# A fitted model's guesses for materials that may not exist (not calculations)

Q: What does ML-r2SCAN meta-GGA give for AgInCr4Se8 [F-43m]?
A: The electron density of states mass is 0.18 m_e.

Task: estimate the ML-r2SCAN+U result for Cr6CuAsO18 [R-3c].
Answer: electron density of states mass 10 m_e

Q: What does ML-r2SCAN+rVV10 give for C16H24Li6O6S2 [P-1, no. 2]?
A: The electron density of states mass is 8 m_e.

Q: What does ML-r2SCAN meta-GGA give for ClHf(NCl2)2SnI3 [Amm2]?
A: The electron density of states mass is 2.7 m_e.

Q: What does ML-r2SCAN+U+rVV10 give for Pb2Hf3O8 [C2/m]?
A: The electron density of states mass is 1.3 m_e.

Q: What does ML-r2SCAN meta-GGA give for Cd3SO6 [P21/c, no. 14]?
A: The electron density of states mass is 0.3 m_e.

Task: estimate the ML-r2SCAN+rVV10 result for PbLuInCl6 [P-31c, no. 163].
Answer: electron density of states mass 3 m_e

Q: What does ML-r2SCAN meta-GGA give for AgGdP4O12 [P21/c, no. 14]?
A: The electron density of states mass is 17 m_e.

Task: estimate the ML-r2SCAN meta-GGA result for Ac3MgGaS7 [P63, no. 173].
Answer: electron density of states mass 1.4 m_e

Task: estimate the ML-r2SCAN meta-GGA result for BaAg2Ta2O7 [Immm, no. 71].
Answer: electron density of states mass 0.6 m_e

Task: estimate the ML-r2SCAN meta-GGA result for Ca2ZrMoO6 [P21/c, no. 14].
Answer: electron density of states mass 2.6 m_e

Q: What does ML-r2SCAN meta-GGA give for KCS [I4/mmm, no. 139]?
A: The electron density of states mass is 1.1 m_e.